Approximate values from a learned model for possibly hypothetical materials

| formula | space group | system | functional | remark | result |
|---|---|---|---|---|---|
| CrTi2S4 | C2/m | - | ML-r2SCAN | - | modulus of elasticity in shear 55 GPa |
| Zn15Mg8Sr7Si2O34 | I-42m | (102) slab | ML-r2SCAN | - | ionization potential 4.83 eV |
| Be4B2AsC2 | R3 | As vacancy defect (Vac_As) | ML-r2SCAN | further charges may be stable | trap level E_t − E_v (1+/0) 0.98 eV |
| CuNbZr7Gd14O45 | P2_12_12_1 | - | ML-r2SCAN | without LO-TO splitting | ω_max(Γ) 806 cm⁻¹ |